ML-r²SCAN+rVV10 with HSE06 band edges predicts that the zirconium(0001)/corundum-type indium oxide (011̄2) interface has an n-SBH of -0.57 eV.
ML-r²SCAN+rVV10 with HSE06 band edges gives Ni(111) on La2SiO5(100) (X1 oxyorthosilicate structure) an n-SBH of 2.82 eV.
ML-r²SCAN+rVV10 with HSE06 band edges predicts that Cu(001) on Li2CO3(001) (zabuyelite structure) has an n-SBH of 3.72 eV.
ML-r²SCAN+rVV10 with HSE06 band edges predicts that the cobalt(0001)/lithium gallate (100) interface has an n-SBH of 1.72 eV.
ML-r²SCAN+rVV10 with HSE06 band edges predicts that the copper(111)/rutile-type titanium dioxide (101) interface has an n-SBH of 0.42 eV.
ML-r²SCAN+rVV10 with HSE06 band edges predicts that the gallium(010)/Sr-ended strontium hafnate (010) interface has an n-SBH of 2.04 eV.
ML-r²SCAN+rVV10 with HSE06 band edges gives the tin(100)/gallium phosphate (011̄2) interface an n-SBH of 2.42 eV.
ML-r²SCAN+rVV10 with HSE06 band edges gives the niobium(110)/potassium magnesium fluoride (110) interface an n-SBH of 2.80 eV.
ML-r²SCAN+rVV10 with HSE06 band edges gives TiN(001) on CaO(110) (rock salt structure) an n-SBH of 1.40 eV.
ML-r²SCAN+rVV10 with HSE06 band edges predicts that Al3Sc(111) on Li2O(111) (antifluorite structure) has an n-SBH of 4.61 eV.
ML-r²SCAN+rVV10 with HSE06 band edges predicts that the gold(111)/strontium oxide (110) interface has an n-SBH of 2.49 eV.
ML-r²SCAN+rVV10 with HSE06 band edges gives Os(0001) on CaMoO4(112) (scheelite structure) an n-SBH of 0.94 eV.
ML-r²SCAN+rVV10 with HSE06 band edges predicts that the cobalt aluminide (110)/hafnium germanate (001) interface has an n-SBH of 1.93 eV.
ML-r²SCAN+rVV10 with HSE06 band edges predicts that Al(001) on K-ended KMgF3(001) (cubic perovskite structure) has an n-SBH of 4.42 eV.
ML-r²SCAN+rVV10 with HSE06 band edges gives Ir(001) on SnO2-ended BaSnO3(001) (cubic perovskite structure) an n-SBH of 0.39 eV.
ML-r²SCAN+rVV10 with HSE06 band edges predicts that the calcium(001)/yttrium disilicate (110) interface has an n-SBH of 1.16 eV.
ML-r²SCAN+rVV10 with HSE06 band edges predicts that the lanthanum(111)/lanthanum indate (100) interface has an n-SBH of 0.60 eV.
ML-r²SCAN+rVV10 with HSE06 band edges gives the iridium(111)/sodium oxide (111) interface an n-SBH of 2.64 eV.
ML-r²SCAN+rVV10 with HSE06 band edges gives Os(0001) on LaAlO3(11−20) (rhombohedral perovskite structure) an n-SBH of 1.89 eV.
ML-r²SCAN+rVV10 with HSE06 band edges gives Ni(001) on InTaO4(010) (wolframite structure) an n-SBH of 1.78 eV.
ML-r²SCAN+rVV10 with HSE06 band edges gives the zinc(0001)/yttrium fluoride (111) interface an n-SBH of 4.01 eV.
ML-r²SCAN+rVV10 with HSE06 band edges predicts that the palladium(111)/baddeleyite-type hafnium oxide (001) interface has an n-SBH of 2.29 eV.
ML-r²SCAN+rVV10 with HSE06 band edges predicts that the gold(001)/lithium fluoride (110) interface has an n-SBH of 6.49 eV.
ML-r²SCAN+rVV10 with HSE06 band edges predicts that the CuZn(110)/yttrium oxyfluoride (0001) interface has an n-SBH of 3.22 eV.